These notes report only estimates from a machine-learned model of what the named methods would give, not calculations or measurements. Some random noise has been added.

The pair binding energy for P on the As sublattice paired with Se on the As sublattice at nearest-neighbour distance in GaAs (F-43m) (remark: all defects neutral), according to ML-HSE06, is 0.6 eV.
Turning to a defect pair in CaF2 with the Hf-on-Ca substitution next to H on the F sublattice (remark: all defects neutral), the ML-HSE06 pair binding energy amounts to 3.73 eV.
Density functional theory with ML-HSE06 puts the binding energy (cost of moving the two defects far apart, all species neutral) for interstitial Co and La on the B sublattice on neighbouring sites in zinc-blende BAs at about 1.2 eV.
The ML-HSE06 value of the defect-pair binding energy for a pair of adjacent defects in rock-salt MgO comprising Sc on the Mg sublattice and a vacancy on the O sublattice (remark: all defects neutral) is about 0.66 eV.
The neutral-state binding energy obtained with ML-HSE06 for AlN containing substitutional Pt on the Al site and substitutional vanadium on the Al site as nearest neighbours is 1.52 eV.
This section concerns a defect pair in CaF2 (Fm-3m) with one O atom in place of a host F atom next to the F vacancy, whose complex binding energy (sum of the two neutral formation energies minus that of the neutral pair) in ML-HSE06 is 3.4 eV.
The pair stabilization energy (energy saved by combining two neutral defects into a neutral complex) that ML-HSE06 assigns to bulk 2H-WS2 containing one O atom in place of a host S atom and the Li_i defect as nearest neighbours is 0.87 eV.
When a defect pair in litharge-type SnO with Pt on the Sn sublattice next to an interstitial Pt atom is treated with ML-HSE06, the neutral binding energy (referenced to the two isolated neutral defects, positive if pairing is favoured) is 1.0 eV.
Within ML-HSE06, the neutral complex binding energy for one Mn atom in an interstitial position immediately neighbouring F substituting for O in hafnon, HfSiO4 comes to -0.31 eV.
